{"formula": "KSrFe3O6", "sg": "C2221", "xc": "ML-r2SCAN shifted to the HSE06 gap", "n (E ∥ c, λ = 589 nm)": 1.94}
{"formula": "orthorhombic RbZn4(InO3)3", "sg": "Pnma, no. 62", "xc": "ML-r2SCAN shifted to the HSE06 gap", "n (E ∥ c, λ = 589 nm)": 2.00}
{"formula": "FrLiCdSe2", "sg": "I-4m2", "xc": "ML-r2SCAN+rVV10 shifted to the HSE06 gap", "n (E ∥ c, λ = 589 nm)": 2.38}
{"formula": "triclinic Ag2Bi2Mo5O19", "sg": "P1, no. 1", "xc": "ML-r2SCAN shifted to the HSE06 gap", "n (E ∥ c, λ = 589 nm)": 2.31}
{"formula": "tetragonal Na5(BF4)F4", "sg": "I-4, no. 82", "xc": "ML-r2SCAN shifted to the HSE06 gap", "n (E ∥ c, λ = 589 nm)": 1.33}
{"formula": "orthorhombic PuO(O2)", "sg": "Cmcm, no. 63", "xc": "ML-r2SCAN shifted to the HSE06 gap", "n (E ∥ c, λ = 589 nm)": 2.75}
{"formula": "BaZrWS6", "sg": "P-31c", "xc": "ML-r2SCAN shifted to the HSE06 gap", "n (E ∥ c, λ = 589 nm)": 3.36}
{"formula": "orthorhombic CaFeF5", "sg": "Immm, no. 71", "xc": "ML-r2SCAN+U shifted to the HSE06 gap", "n (E ∥ c, λ = 589 nm)": 1.47}
{"formula": "orthorhombic InRb2CuS2", "sg": "Pnnm, no. 58", "xc": "ML-r2SCAN+rVV10 shifted to the HSE06 gap", "n (E ∥ c, λ = 589 nm)": 2.39}
{"formula": "tetragonal CsNa2PS4", "sg": "I-42m, no. 121", "xc": "ML-r2SCAN+rVV10 shifted to the HSE06 gap", "n (E ∥ c, λ = 589 nm)": 1.96}
{"formula": "rhombohedral ordered CdTe0.75S0.25", "sg": "R3m, no. 160", "xc": "ML-r2SCAN+rVV10 shifted to the HSE06 gap", "n (E ∥ c, λ = 589 nm)": 2.85}
{"formula": "rhombohedral BiTaF6", "sg": "R-3, no. 148", "xc": "ML-r2SCAN shifted to the HSE06 gap + SOC", "n (E ∥ c, λ = 589 nm)": 1.72}